Predictions of a model fitted to DFT for real and hypothetical materials (not first-principles results):

Calculations on Ag$_{5}$RbSe$_{3}$ (P4/nbm, #125) with ML-GW (G0W0@HSE06) yield a predicted bandgap of 0.7 eV.

With ML-HSE06, we obtain for Nb2VSn (Ama2) a predicted bandgap of 0.0 eV.

Calculations on RuCr$_{3}$V$_{2}$Nb$_{2}$O$_{13}$ (P2$_{1}$/m, #11) with ML-HSE06 yield a predicted bandgap of 1.8 eV.

Calculations on Pb$_{4}$Cs$_{5}$Br$_{2}$Cl$_{11}$ (P2/c, #13) with ML-HSE06 yield a predicted bandgap of 3.5 eV.

Calculations on Cd2AuAlSe4 (I-42m) with ML-DD-RSH-CAM with spin-orbit coupling yield a predicted bandgap of 1.7 eV.

Calculations on PdN6Te14 (P21/c) with ML-HSE06 yield a predicted bandgap of 0.6 eV.

Calculations on Mo$_{3}$Ta$_{2}$O$_{14}$ (Imm2, #44) with ML-HSE06 yield a predicted bandgap of 3.2 eV.

Calculations on Ga$_{2}$BaSb$_{2}$O$_{7}$ (P$\bar{6}$2c, #190) with ML-DD-r2SCANH with spin-orbit coupling yield a predicted bandgap of 5.5 eV.

With an ML model of an optimally tuned hybrid with spin-orbit coupling, we obtain for Al3AsP2Se12 (C2/c) a predicted bandgap of 2.5 eV.

With ML-HSE06, we obtain for Ti4TaN5 (I4/m) a predicted bandgap of 0.0 eV.

With ML-HSE06, we obtain for Cs12SiTe3F10 (Pmmm) a predicted bandgap of 2.9 eV.

With ML-HSE06+D3, we obtain for AlKGe$_{2}$P$_{4}$ (I$\bar{4}$2m, #121) a predicted bandgap of 0.6 eV.